Machine-learning estimates for known or invented materials (not calculations)

We ran ML-r2SCAN on RuCrNbTa (space group No. 99) and found that its heat of formation is -0.20 eV/atom.